Machine-learning estimates, not calculations

At the ML-hybrid DFT (HSE06) level, a potassium–vacancy defect pair (K_Al–V_O) in theta-Al2O3 in C2/m shows a binding energy of the complex for (K_Al-V_O)^•• from K_Al^× + V_O^•• (positive means attraction) of 2.39 eV.

According to ML-estimated hybrid DFT (HSE06), an iodine–sodium defect pair (I_Si–Na_i) in 4H-SiC has a binding energy of the complex for (I_Si-Na_i)′′ from I_Si′′ + Na_i^• + e⁻ (positive means attraction) of 1.64 eV.

At the ML-predicted hybrid DFT (HSE06) level, vacancy-mediated arsenic diffusion on the oxygen sublattice in monoclinic ZrO2 in P2_1/c (+1 charge state) shows a migration barrier of 2.68 eV.

According to estimated hybrid DFT (HSE06), a sodium–phosphorus defect pair (Na_Si–P_O) in quartz (SiO2) in P3_221 (remark: shallow levels aren't counted) has a transition level ε(-1/-2) measured down from the CBM of 2.37 eV.

At the estimated DFT (r2SCAN) level, vacancy-mediated lithium diffusion on the silicon sublattice in Si (+1 charge state) shows a migration barrier of 1.4 eV.

According to ML-estimated hybrid DFT (HSE06), a boron–sulfur defect pair (B_Hf–S_O) in m-HfO2 (remark: shallow levels aren't counted) has a transition level ε(-1/-2) measured from the VBM of 5.5 eV.

According to surrogate hybrid DFT (HSE06), a beryllium–vacancy defect pair (Be_Hf–V_Zr) in HfZrO4 (hafnium zirconium oxide) in Pc (compositionally ordered alloy) (remark: shallow levels aren't counted) has a transition level ε(-1/-2) measured from the VBM of 1.65 eV.

According to estimated hybrid DFT (HSE06), a carbon–rhenium defect pair (C_Ga–Re_Ga) in GaN (gallium nitride) (remark: shallow levels aren't counted) has a transition level ε(+2/+1) measured from the VBM of 2.12 eV.

According to ML-predicted hybrid DFT (HSE06), a gallium–manganese defect pair (Ga_Al–Mn_Al) in AlN (aluminum nitride) has a binding energy of the complex for neutral pair from neutral constituents (positive means attraction) of 0.01 eV.